Estimated by a model fitted to DFT

At the ML-predicted r2SCAN level, Ge interstitial with charge 0 in WSe2 (bulk 2H) shows a kinetic barrier to long-range diffusion of 1.08 eV. At the ML-predicted HSE06 level, N interstitial in charge state -2 in SiC (4H) shows a migration energy of 2.37 eV. At the ML-predicted r2SCAN level, Nb on Zn moving with a neighbouring V_Zn in charge state -2 in wurtzite ZnO shows a long-range migration barrier of 1.42 eV. According to surrogate r2SCAN, migration of interstitial Ta in Al2O3 [R-3c] (corundum, charge 0) has a migration barrier of 2.11 eV. According to estimated r2SCAN, Al_Zr with a neighbouring V_Zr [-5] in ZrO2 (monoclinic) has a long-range migration barrier of 2.31 eV. At the surrogate r2SCAN level, Ag hopping via vacancies in NiSi2 [Fm-3m] (fluorite-type, on Si's site, paired with a vacancy of Si) shows an activation energy for migration of 1.78 eV. According to surrogate r2SCAN, Al_int carrying total charge -1 in BN (zinc-blende) has an energy barrier for diffusion (excluding formation) of 2.25 eV. According to ML-estimated HSE06, diffusing Cu interstitials in the -1 charge state in Y2O3 [Ia-3] (bixbyite) has a long-range migration barrier of 1.17 eV. At the surrogate r2SCAN level, S migration by the interstitial mechanism in BeO [P63mc] (wurtzite, charge 0) shows a kinetic barrier to long-range diffusion of 1.45 eV. At the ML-predicted r2SCAN level, Ta(Ge) diffusing via V(Ge), q = +2 in germanium shows a migration barrier of 1.56 eV. According to surrogate HSE06, Cr atom at an interstitial site in charge state +1 in Ga2O3 [C2/m] (β-phase) has a migration energy of 0.32 eV. At the estimated r2SCAN level, As_i carrying total charge +5 in La2O3 (hexagonal) shows a rate-limiting migration barrier of 1.89 eV. According to ML-predicted r2SCAN, Pd(i) [+3] in ZnS (zinc-blende) has a kinetic barrier to long-range diffusion of 0.85 eV. At the ML-predicted r2SCAN level, the +1 state of Co on interstitial sites in GaP (zinc-blende) shows a diffusion barrier of 0.65 eV. At the estimated r2SCAN level, C_Si + V_Si complex in CoSi2 [Fm-3m] (fluorite-type) shows a long-range migration barrier of 1.65 eV. At the ML-estimated r2SCAN level, Ag on Ir moving with a neighbouring V_Ir in Ir [Fm-3m] (fcc) shows a diffusion barrier of 2.48 eV.